Approximate values from a learned model for possibly hypothetical materials:

ML-HSE06 hybrid DFT predicts that an As vacancy in ordered CaSn0.5Ge0.5As2 (R3, rhombohedral) (remark: further charges may be stable) has an acceptor ionization energy (0/-) of 0.64 eV.
ML-r2SCAN meta-GGA predicts that Sc2CrAl3 (P63/mmc, hexagonal) has a heat of formation of -0.45 eV/atom.
ML-r2SCAN meta-GGA gives the La4BiAl3 (110) surface (P4/mmm, tetragonal) a workfunction of 3.20 eV.
ML-HSE06 with spin–orbit coupling gives Ga0.25Al0.75P/Ga0.5Al0.5P, (001) orientation, at the in-plane lattice constant of GaP (remark: this method failed a lab check) a barrier height for holes going from Al0.75Ga0.25P to Al0.5Ga0.5P of -0.15 eV.
ML-r2SCAN+rVV10 gives the Sr2InSnN (10-1) surface (P21/m, monoclinic) an E_surf of 0.75 J m⁻².
ML-r2SCAN with HSE06 band edges predicts that the ZrMo2/F-terminated diamond(110) metal-semiconductor junction (remark: this method failed a lab check) has an electron injection barrier of 0.91 eV.
an ML model of a dielectric-dependent hybrid with spin–orbit coupling gives β-Al1.5In0.25Ga0.25O3/β-Ga0.75Al1.25O3, (010) orientation, at the in-plane lattice constant of β-Al2O3 (remark: this method failed a lab check) a barrier height for electrons going from β-Al1.5In0.25Ga0.25O3 to β-Al1.25Ga0.75O3 of 0.43 eV.
ML-r2SCAN+rVV10 predicts that the (010) surface of AgGe2Te3 (Immm) has a workfunction of 4.77 eV.
ML-r2SCAN+rVV10 predicts that Rb2PbCl6(110) (Fm-3m) deposited on NiSi(001) (Pnma) (remark: this method failed a lab check) has a work of separation W_sep of 1.56 J m⁻².
ML-HSE06 hybrid DFT predicts that non-crystalline GeAsSe (atomic ratio Ge:As:Se = 14:44:42) (remark: a learned potential made the glass) has an estimated E_gap (excl. tail states) of 1.98 eV.
ML-HSE06 hybrid DFT predicts that C12H19TaN2O4Cr (Pc, monoclinic) has an estimated band gap of 4.18 eV.
ML-r2SCAN+rVV10, averaged at 300 K gives DyLi3S3 (R-3, rhombohedral) a ⟨m_h*⟩ of 0.99 mₑ.